Neural-network predictions for materials that may not exist (not simulated directly):

ML-r²SCAN gives the Hf<sub>2</sub>Pd/SiGe(100) metal-semiconductor junction a specific interface energy γ<sub>i</sub> of 0.23 J m⁻².
ML-r²SCAN gives AuYOTe (space group Cmme, orthorhombic) an electron effective mass of 0.78 m₀.
ML-r2SCAN+U predicts that TiCaGeO<sub>5</sub> (10-1) (space group C2/c, monoclinic) has a surface energy σ of 1.02 J m⁻².
an ML model of a dielectric-dependent hybrid+SOC predicts that the KTa<sub>0.5</sub>Nb<sub>0.5</sub>O<sub>3</sub>–SrZr<sub>0.75</sub>Ti<sub>0.25</sub>O<sub>3</sub> heterointerface (substrate: BaSnO<sub>3</sub>(001)) (remark: this method failed a lab check) has a valence band offset of KTa<sub>0.5</sub>Nb<sub>0.5</sub>O<sub>3</sub> with respect to SrZr<sub>0.75</sub>Ti<sub>0.25</sub>O<sub>3</sub> of 0.41 eV.
ML-r2SCAN+rVV10 gives Ta(110) bonded to Hf-terminated SrHfO<sub>3</sub>(010) (remark: this method failed a lab check) a work of interfacial separation per unit area of 1.93 J m⁻².
ML-HSE06+SOC predicts that the In<sub>0.25</sub>Ga<sub>0.75</sub>As<sub>0.75</sub>Sb<sub>0.25</sub>–Zn<sub>0.375</sub>Cd<sub>0.0625</sub>Mg<sub>0.5625</sub>Se<sub>0.8125</sub>Te<sub>0.1875</sub> heterointerface (substrate: InP(001)) (remark: this method failed a lab check) has a conduction band offset of Zn<sub>0.375</sub>Cd<sub>0.0625</sub>Mg<sub>0.5625</sub>Se<sub>0.8125</sub>Te<sub>0.1875</sub> with respect to In<sub>0.25</sub>Ga<sub>0.75</sub>As<sub>0.75</sub>Sb<sub>0.25</sub> of 0.63 eV.
ML-HSE06 predicts that Rb2KTiOF5 (space group I4mm, tetragonal) has an estimated band gap E<sub>g</sub> of 6.07 eV.
ML-r2SCAN+rVV10 with HSE06 band edges predicts that the NiTe<sub>2</sub>–1L-WSSe (Se side down) interface (remark: this method failed a lab check) has an E<sub>c</sub> − E<sub>F</sub> at the interface of 1.25 eV.
ML-DD-RSH-CAM gives V<sub>Se</sub> in Al<sub>5</sub>P<sub>3</sub>Se<sub>3</sub> (space group Pmm2, orthorhombic) (remark: further charges may be stable) a trap level E<sub>t</sub> − E<sub>v</sub> (0/-1) of 1.64 eV.
ML-r²SCAN gives crystalline TaN on amorphous HfSiO4 (remark: a learned potential made the glass; this method failed a lab check) an effective work function of 4.97 eV.
ML-r²SCAN gives TaPd2 on CdSe(10-10) a specific interface energy γ<sub>i</sub> of 0.81 J m⁻².
ML-r2SCAN+rVV10 with HSE06 band edges predicts that V<sub>As</sub> in Sn<sub>5</sub>ZnBeCa<sub>12</sub>As<sub>16</sub> (space group P2<sub>1</sub>, monoclinic) (remark: further charges may be stable) has a trap level E<sub>t</sub> − E<sub>v</sub> (0/-1) of 0.85 eV.
ML-r2SCAN with HSE06 band edges gives Al<sub>Si</sub> in CaGeSiO<sub>5</sub> (space group C2/c, monoclinic) (remark: further charges may be stable) a trap level E<sub>t</sub> − E<sub>v</sub> (0/-1) of 1.42 eV.
ML-r²SCAN gives neutral V<sub>C</sub> in Pa<sub>3</sub>LaC<sub>4</sub> (space group P4/mmm, tetragonal) (C-rich) a formation energy E<sub>f</sub> of 0.97 eV.
ML-r²SCAN gives Mg<sub>3</sub>TeSe<sub>2</sub>O<sub>12</sub> (space group Cm, monoclinic) (remark: without LO-TO splitting) a maximum zone-center phonon frequency (no LO-TO splitting) of 942 cm^-1.
ML-r²SCAN predicts that neutral V<sub>Cu</sub> in CuBrAsSe<sub>2</sub> (space group Cmc2<sub>1</sub>, orthorhombic) (Cu-rich) has a formation energy E<sub>f</sub> of 0.92 eV.
ML-r2SCAN, quasi-harmonic to first order predicts that thiospinel Sc<sub>2</sub>MnS<sub>4</sub> has an α<sub>V</sub>/3 at 300 K (r2SCAN) of 7.5 ppm/K.
ML-r2SCAN+rVV10 predicts that RbKPdSe2 (space group Imm2) has a valence-band hole effective mass of 1.34 m₀.
ML-r²SCAN predicts that the indium–boron anti-site defect pair in InBAs<sub>2</sub> (space group I-42d, tetragonal) (charge: 0) has an antisite pair formation energy (nearby sites) of 1.88 eV.
ML-r²SCAN predicts that TiO(OH)2 (space group P21/c) has a r2SCAN-calculated ε<sub>inf</sub> of 4.18.
ML-HSE06 gives the (0001) surface of sodium cobalt sulfide Na6CoS4 (space group P63mc) (from the bulk band edges) an E<sub>vac</sub> − E<sub>VBM</sub> of 3.77 eV.
an ML model of a learned potential predicts that amorphous Te<sub>82</sub>Bi<sub>18</sub> has a mass density ρ<sub>m</sub> of 5.95 g/cc.
ML-r²SCAN predicts that Pd<sub>2</sub>Ir<sub>3</sub>Cu<sub>3</sub>Zr<sub>5</sub> (212) (space group P4/mmm, tetragonal) has a surface energy σ of 1.90 J m⁻².
ML-r2SCAN+rVV10 predicts that cubic Y<sub>3</sub>Al<sub>5</sub>O<sub>12</sub>(110) covered by cubic ZnSe(100) (remark: this method failed a lab check) has an interface separation energy of 1.34 J m⁻².